Estimates, from a fitted model

Columns: ML-estimated band gap [electron volts]; ML-estimated Debye characteristic temperature [K]; ML-estimated room-temperature thermal conductivity [W/(m K)]; ML-estimated highest phonon frequency [cm-1]; ML-estimated bulk modulus B [GPa]
orthorhombic LaC₆N₉ (lanthanum dicyanamide) (space group Cmcm, no. 63) = 4.54, 335, 4.98, 2456, 36.9
Ba₂Al₂Se₅ = 3.26, 202, 0.81, 436, 34.3
Ga(ClO₃)₃ = 6.68, 272, 2.15, 1129, 21.6
Cu₀.₄₂Bi₁.₆Sb₀.₄Se₃ = 0.61, 164, 0.61, 194, 40.8
monoclinic Hf₀.₇₅Zr₀.₂₅O₂ (space group P2₁/c, no. 14) = 5.28, 497, 5.5, 786, 186
RbY(Te₂O₅)₂ = 3.57, 248, 1.14, 794, 36.6
Rb₂HgI₂Br₄ = 2.22, 104, 0.327, 209, 12.5
Li₃VO₀.₁₂Te₃.₈₈ = 1.03, 127, 1.51, 449, 11.1
Ba₂CuTeS₆ = 1.64, 236, 0.74, 400, 37.4
Ge1.3Si0.7Sb2Te5 = 0.52, 181, 0.53, 253, 37.0
Cd₀.₃₁Zn₀.₆₉S = 3.11, 293, 5.2, 335, 71
TbCs₃Te₂.₈₂Se₀.₁₈ = 2.43, 111, 0.52, 167, 14.1
orthorhombic GaCrS₃ (space group Cmc2₁, no. 36) = 1.82, 308, 2.89, 434, 44.7
Cs2Sr3(P2O7)2 = 6.60, 318, 1.24, 1151, 42.1
CdS₀.₀₅Te₀.₉₅ = 1.46, 159, 2.81, 211, 42.4
Cl0.98I0.02 = 2.98, 145, 1.06, 522, 6.4
KAg₅(NbS₄)₂ = 2.29, 176, 0.63, 437, 24.0
KLaS4Sn = 2.73, 204, 1.07, 367, 24.7
CaMg₁.₈₈Sc₀.₁₂N₂ = 3.21, 657, 6.8, 553, 105
Fe(NCO)₂ = 3.38, 354, 3.97, 2237, 42.3
RbLaSnS₄ = 2.81, 193, 0.93, 369, 23.4
Tl₄HgI₇Cl = 2.15, 94.4, 0.229, 181, 16.3
GaAs0.33P0.67 = 2.09, 403, 25.6, 370, 81
monoclinic ordered GeS₀.₅Se₁.₅ (space group Cm, no. 8) = 2.18, 166, 2.33, 392, 15.3